# A fitted model's guesses for known or invented materials (not calculations)

With ML-HSE06 + SOC, we obtain for In0.5Ga0.5As/Al0.5Ga0.5Sb on InAs(110) (remark: this method failed a lab check) a VBO (first layer relative to the second layer) of -0.31 eV.